Note: every value here is a machine-learned estimate of the named method's result; none was calculated or measured. Some random noise has been added.

With the ML-predicted HSE06 functional, the binding energy (separated minus paired, all defects neutral) for the nearest-neighbour configuration of the Na interstitial and one Bi atom in place of a host O atom in bixbyite Sc2O3 works out to 2.3 eV.
The binding energy for substitutional Nb on the Hf site next to the Se-on-O substitution in HfSiO4 (I41/amd) (remark: all defects neutral), according to ML-predicted HSE06, is 0.27 eV.
Result for the nearest-neighbour configuration of the S interstitial and Re at a site normally held by Si in silicon (remark: all defects neutral), ML-predicted HSE06 level, defect-pair binding energy: about 1.03 eV.
For a monovacancy with three Te and one As substituted in its first shell in silicon, the cluster binding energy (isolated neutral vacancy and dopants minus the neutral cluster) at the ML-predicted HSE06 level of theory is 10.3 eV.
Evaluating the relaxed interfacial work of separation for the Mo(110)/baddeleyite-type HfO2(111) junction incorporating F at 0.86 monolayer coverage (remark: this method failed a lab check: a work of adhesion's change between two substrates) with ML-predicted r2SCAN+rVV10 gives about 0.7 J/m².
Result for the Pt3Sn(111)/rock salt-type TiC(001) junction incorporating 2.1e14 atoms/cm² of Cl (remark: not checked against measurements), ML-predicted r2SCAN level, relaxed separation energy per unit area: 0.9 J/m².
As for an interstitial Fe atom located at the Si(001)/ScGe boundary (remark: an idealized interface), the dopant segregation energy (best interface site relative to the semiconductor interior, negative if the interface is preferred) with ML-predicted r2SCAN comes out at -2.5 eV.
ML-predicted HSE06 binding energy (energy released when two neutral defects form a neutral pair) for tetragonal SrTiO3 with the In-on-Sr substitution sitting right next to an interstitial N atom: about 3.4 eV.
[ML-predicted HSE06] The binding energy (drop in energy from two distant neutral defects to one neutral pair) for the nearest-neighbour pair of Cd substituting for In and substitutional Ru on the In site in In2O3 is 1.1 eV.
